Output of a DFT surrogate for real and hypothetical materials

Calculations on the KTaₓSb₁₋ₓO₃ (x = 0.5)/SrHfₓGe₁₋ₓO₃ (x = 0.25) heterojunction on a (001) SrTiO₃ substrate with an ML model of a dielectric-dependent hybrid with spin–orbit coupling (remark: this method failed a lab check) yield a conduction band offset of the second layer with respect to the first layer of -0.20 eV.
With an ML model of a dielectric-dependent hybrid with spin–orbit coupling, we obtain for the AgTaO₃/BaZrₓTi₁₋ₓO₃ (x = 0.75) heterojunction on a (001) Ba₀.₅Pb₀.₅TiO₃ substrate (remark: this method failed a lab check) a conduction band offset of the second layer with respect to the first layer of 0.35 eV.
Calculations on the β-Al₀.₅In₀.₂₅Ga₁.₂₅O₃/β-(AlₓGa₁₋ₓ)₂O₃ (x = 0.75) heterojunction on a (−201) β-Al₀.₂₅In₀.₂₅Ga₁.₅O₃ substrate with an ML model of a dielectric-dependent hybrid with spin–orbit coupling (remark: this method failed a lab check) yield a conduction band offset of the second layer with respect to the first layer of 0.85 eV.
Calculations on the β-Al₀.₅In₀.₂₅Ga₁.₂₅O₃/β-Al₁.₅In₀.₂₅Ga₀.₂₅O₃ heterojunction on a (010) β-Al₀.₅Ga₁.₅O₃ substrate with an ML model of a dielectric-dependent hybrid with spin–orbit coupling (remark: this method failed a lab check) yield a conduction band offset of the second layer with respect to the first layer of 0.76 eV.
Calculations on the AgTaO₃/PbZrₓTi₁₋ₓO₃ (x = 0.25) heterojunction on a (001) KNbO₃ substrate with an ML model of a dielectric-dependent hybrid with spin–orbit coupling (remark: this method failed a lab check) yield a conduction band offset of the second layer with respect to the first layer of -0.35 eV.
Calculations on the SrZrₓSn₁₋ₓO₃ (x = 0.5)/KTaO₃ heterojunction on a (001) LaLuO₃ substrate with an ML model of a dielectric-dependent hybrid with spin–orbit coupling (remark: this method failed a lab check) yield a conduction band offset of the second layer with respect to the first layer of -2.39 eV.
Calculations on the CaₓPb₁₋ₓZrO₃ (x = 0.5)/SrHfO₃ heterojunction on a (001) SrTiO₃ substrate with an ML model of a dielectric-dependent hybrid with spin–orbit coupling (remark: this method failed a lab check) yield a conduction band offset of the second layer with respect to the first layer of 0.45 eV.
With an ML model of a dielectric-dependent hybrid with spin–orbit coupling, we obtain for SrZrO3/Sr0.5Pb0.5HfO3 on K0.5Na0.5Ta0.5Nb0.5O3(001) (remark: this method failed a lab check) a conduction band offset of the second layer with respect to the first layer of -0.78 eV.
With an ML model of a dielectric-dependent hybrid with spin–orbit coupling, we obtain for the BiGaO₃/KₓNa₁₋ₓNbO₃ (x = 0.5) heterojunction on a (001) SrTiO₃ substrate (remark: this method failed a lab check) a conduction band offset of the second layer with respect to the first layer of -0.87 eV.
Calculations on the LaAl0.25Sc0.75O3–BiAl0.25Sc0.75O3 heterointerface, coherently strained to (001)-oriented Ba0.5Sr0.5TiO3 with an ML model of a dielectric-dependent hybrid with spin–orbit coupling (remark: this method failed a lab check) yield a conduction band offset of the second layer with respect to the first layer of -1.95 eV.
Calculations on the β-(AlₓGa₁₋ₓ)₂O₃ (x = 0.625)/β-Al₀.₂₅In₀.₅Ga₁.₂₅O₃ heterojunction on a (−201) β-Ga₂O₃ substrate with an ML model of a dielectric-dependent hybrid with spin–orbit coupling (remark: this method failed a lab check) yield a conduction band offset of the second layer with respect to the first layer of -1.10 eV.
With an ML model of a dielectric-dependent hybrid with spin–orbit coupling, we obtain for the β-Al₁.₂₅In₀.₂₅Ga₀.₅O₃/β-(AlₓGa₁₋ₓ)₂O₃ (x = 0.75) heterojunction on a (001) β-Al₁.₂₅Ga₀.₇₅O₃ substrate (remark: this method failed a lab check) a conduction band offset of the second layer with respect to the first layer of 0.76 eV.
With an ML model of a dielectric-dependent hybrid with spin–orbit coupling, we obtain for the LaₓBi₁₋ₓLuO₃ (x = 0.5)/PbTiO₃ heterojunction on a (001) NaNbO₃ substrate (remark: this method failed a lab check) a conduction band offset of the second layer with respect to the first layer of -1.38 eV.
Calculations on β-Al0.75In0.25GaO3/β-Al1.25In0.5Ga0.25O3 on β-Al1.25Ga0.75O3(010) with an ML model of a dielectric-dependent hybrid with spin–orbit coupling (remark: this method failed a lab check) yield a conduction band offset of the second layer with respect to the first layer of -0.18 eV.
With an ML model of a dielectric-dependent hybrid with spin–orbit coupling, we obtain for the β-(AlₓGa₁₋ₓ)₂O₃ (x = 0.625)/β-Al₀.₂₅In₀.₂₅Ga₁.₅O₃ heterojunction on a (001) β-Ga₂O₃ substrate (remark: this method failed a lab check) a conduction band offset of the second layer with respect to the first layer of -1.09 eV.
With an ML model of a dielectric-dependent hybrid with spin–orbit coupling, we obtain for the YₓBi₁₋ₓGaO₃ (x = 0.5)/SrSnO₃ heterojunction on a (001) Ba₀.₅Pb₀.₅TiO₃ substrate (remark: this method failed a lab check) a conduction band offset of the second layer with respect to the first layer of -1.30 eV.
With an ML model of a dielectric-dependent hybrid with spin–orbit coupling, we obtain for the YInO₃/YLuO₃ heterojunction on a (001) BiAl₀.₇₅Sc₀.₂₅O₃ substrate (remark: this method failed a lab check) a conduction band offset of the second layer with respect to the first layer of 1.76 eV.
Calculations on the LaₓBi₁₋ₓScO₃ (x = 0.5)/SrZrₓHf₁₋ₓO₃ (x = 0.75) heterojunction on a (001) Ca₀.₅Pb₀.₅HfO₃ substrate with an ML model of a dielectric-dependent hybrid with spin–orbit coupling (remark: this method failed a lab check) yield a conduction band offset of the second layer with respect to the first layer of 0.96 eV.
Calculations on the BaₓPb₁₋ₓSnO₃ (x = 0.5)/KTaₓNb₁₋ₓO₃ (x = 0.25) heterojunction on a (001) PbHf₀.₇₅Ti₀.₂₅O₃ substrate with an ML model of a dielectric-dependent hybrid with spin–orbit coupling (remark: this method failed a lab check) yield a conduction band offset of the second layer with respect to the first layer of -0.14 eV.
With an ML model of a dielectric-dependent hybrid with spin–orbit coupling, we obtain for SrZrO3/LaAl0.5In0.5O3 on Ba0.5Pb0.5SnO3(001) (remark: this method failed a lab check) a conduction band offset of the second layer with respect to the first layer of 0.53 eV.
With an ML model of a dielectric-dependent hybrid with spin–orbit coupling, we obtain for the SrHfO₃/KNbO₃ heterojunction on a (001) BaZrO₃ substrate (remark: this method failed a lab check) a conduction band offset of the second layer with respect to the first layer of -3.01 eV.
Calculations on the KₓAg₁₋ₓSbO₃ (x = 0.5)/KTaₓNb₁₋ₓO₃ (x = 0.25) heterojunction on a (001) LSAT substrate with an ML model of a dielectric-dependent hybrid with spin–orbit coupling (remark: this method failed a lab check) yield a conduction band offset of the second layer with respect to the first layer of 1.34 eV.
Calculations on β-Al0.75In0.5Ga0.75O3/β-Ga2O3 on β-Al0.5In0.25Ga1.25O3(001) with an ML model of a dielectric-dependent hybrid with spin–orbit coupling (remark: this method failed a lab check) yield a conduction band offset of the second layer with respect to the first layer of -0.09 eV.
With an ML model of a dielectric-dependent hybrid with spin–orbit coupling, we obtain for the PbZrO₃/NaTaₓSb₁₋ₓO₃ (x = 0.5) heterojunction on a (001) PrScO₃ substrate (remark: this method failed a lab check) a conduction band offset of the second layer with respect to the first layer of 0.01 eV.